Ta2Si on InGaAs2(001) by ML-r2SCAN → interface energy 1.1 J/m²